Neural-network predictions

When K4LaCe3S8 (space group R-3m) is calculated with ML-r2SCAN+rVV10, the hole density of states mass is 25.2 m_e.
When Fm-3m MnSe(100) on I4/mmm Sr2TiO4(001) is calculated with ML-r2SCAN+rVV10 with HSE06 band edges, the conduction offset (film less substrate) is 1.34 eV.
When Sr2AcSbO6 (space group P21/c) is calculated with ML-r2SCAN+U and HSE06, the strongest infrared line is 412 cm-1.
When the (103) facet of Mg₃NbRh₄ (space group No. 139) is calculated with ML-DFT (r2SCAN), the tensile surface stress averaged over directions is 1.71 N/m.
We ran ML-r2SCAN, against HSE06's band edges on the point defect Cuᵢ in wurtz-stannite Ag₂CdSiS₄ and found that its defect's deepest level, from the nearer band edge is 0.362 eV.
We ran ML-DFT (r2SCAN) on Ti₅B₄O (space group No. 166) and found that its universal anisotropy index is 0.132.
We ran ML-DFT (r2SCAN) on Mg₃TiPt₂Ga₃ (space group No. 189) and found that its interband ε2 (1 eV) is 48.2.
When Y₂Mn₃Sn₃ (space group No. 47) is calculated with ML-DFT (r2SCAN), the unscreened plasma energy of free electrons is 3.00 eV.
When LaGaN₂ (space group No. 152) is calculated with ML-r2SCAN, of the electrons alone, at long wavelengths, the refractive index is 2.61.
We ran ML-DFT (r2SCAN) on Ba₃Sb₂P₄ (space group No. 9) and found that its reflectance below the gap is 0.267.
When Sc2MoInN (space group P4/mmm) is calculated with ML-DFT (r2SCAN), the mean field temperature is 191 K.
We ran ML-DFT (r2SCAN) on CaPdAl₃ (space group No. 62) and found that its interband ε2 (0.5 eV) is 66.